Surrogate-model predictions

crystal; method; remark; interfacial work of separation [J/m²]
Im-3m Fe(110) on Fm-3m ZrO2(110); ML-estimated r2SCAN+rVV10; this method failed a lab check: work of separation; 1.79
palladium(111) deposited on MnP-structured palladium monosilicide (111); ML-estimated r2SCAN+rVV10; this method has passed no lab check, and failed one on pairs that react; 3.73
platinum(110) deposited on sodium selenide (110); ML-estimated r2SCAN+rVV10; this method failed a lab check: work of separation; 1.56
iron platinum (001) deposited on HoTl(111); ML-estimated r2SCAN+rVV10; -; 3.57
lanthanum(111) deposited on Ta-terminated 211 MAX-structured Ta2AlC(0001); ML-estimated r2SCAN+rVV10; this method has passed no lab check, and failed one on pairs that react; 3.13
MgPd(111) deposited on nickel diantimonide (010); ML-estimated r2SCAN+rVV10; -; 2.14
titanium(0001) deposited on FeB-structured zirconium monosilicide (210); ML-estimated r2SCAN+rVV10; this method has passed no lab check, and failed one on pairs that react; 3.78
silver indium sulfide (110) deposited on lanthanum lutetium oxide (100); ML-estimated r2SCAN+rVV10; -; 1.15
YGe(010) deposited on niobium(100); ML-estimated r2SCAN+rVV10; -; 2.95
vanadium(100) deposited on SrCaSi(001); ML-estimated r2SCAN+rVV10; this method failed a lab check: work of separation; 1.77
Pm-3m Fe4N(100) on Fm-3m NaCl(100); ML-estimated r2SCAN+rVV10; this method failed a lab check: work of separation; 0.72
platinum silicide (100) deposited on Ti2GaC(0001); ML-estimated r2SCAN+rVV10; -; 4.47